Surrogate-model predictions

Cmcm ZrSi2(001) on Ibam V6Si5(110) was studied in estimated r2SCAN+rVV10, where its separation work equals 3.04 J/m^2.
Within estimated r2SCAN+rVV10, a cubic YPt₃(100)/hexagonal YCu₅(101̄0) junction is found to have a separation work of 4.32 J/m^2.
a hexagonal LaGa₂(0001)/hexagonal CdSe(112̄0) junction was studied in estimated r2SCAN+rVV10 (remark: this method failed a lab check: work of separation), where its separation work equals 1.83 J/m^2.
Within estimated r2SCAN+rVV10, an AgMg(110)/Pd₂Si(112̄1) stack (remark: this method has passed no lab check, and failed one on pairs that react) is found to have an ideal work of separation (W_sep) of 2.35 J/m^2.
a cubic HfO₂(111)/rhombohedral Ge₄As₂Te₇(0001) junction was studied in estimated r2SCAN+rVV10, where its separation work equals 0.29 J/m^2.
Fm-3m GdSb(100) on I41/amd YSi2(001) was studied in estimated r2SCAN+rVV10, where its separation work equals 1.38 J/m^2.
Within estimated r2SCAN+rVV10, a tetragonal TaP(101)/trigonal Nd₂O₃(0001) junction (remark: this method failed a lab check: work of separation) is found to have a separation work of 1.61 J/m^2.
Within estimated r2SCAN+rVV10, a tetragonal IrO₂(101)/cubic LaRu₂(111) junction is found to have a separation work of 3.47 J/m^2.
a cubic ZrW₂(100)/tetragonal NdOCl(001) junction was studied in estimated r2SCAN+rVV10 (remark: this method failed a lab check: work of separation), where its separation work equals 0.81 J/m^2.
Within estimated r2SCAN+rVV10, a Be(0001)/ZnTiO₃(0001) stack (remark: this method failed a lab check: a work of adhesion's change between two substrates) is found to have an ideal work of separation (W_sep) of 1.06 J/m^2.
a trigonal BaMg₂As₂(0001)/cubic AlP(111)B junction was studied in estimated r2SCAN+rVV10, where its separation work equals 0.69 J/m^2.
Within estimated r2SCAN+rVV10, a tetragonal Ga₂Te₅(101)/orthorhombic Sr₂PdO₃(001) junction is found to have a separation work of 0.43 J/m^2.
Within estimated r2SCAN+rVV10, a hexagonal Ti₃Al(202̄1)/cubic NbRh₃(100) junction is found to have a separation work of 5.9 J/m^2.
Within estimated r2SCAN+rVV10, a Cu₃Au(111)/ZnO(101̄0) stack (remark: this method failed a lab check: a work of adhesion's change between two substrates) is found to have an ideal work of separation (W_sep) of 1.54 J/m^2.
Within estimated r2SCAN+rVV10, an orthorhombic CaTi₂O₄(001)/cubic Ti₃AlN(110) junction is found to have a separation work of 2.87 J/m^2.
an orthorhombic Bi₂GeO₅(100)/cubic ZnS(110) junction was studied in estimated r2SCAN+rVV10, where its separation work equals 0.76 J/m^2.